Rough figures, taken from calculations and perturbed at random

* hexagonal La2O3, Zr-on-La substitution and one F atom in place of a host O atom on neighbouring sites: approximate HSE06 (remark: a level of F_O–Zr_La(-2) may be missing) stabilization energy of the pair in F_O(-1) + Zr_La(-1) → F_O–Zr_La(-2) 0.68 eV
* WSe2, -1 state of N_int, bulk 2H: approximate HSE06 migration barrier (within the (0 0 1) plane) 2.64 eV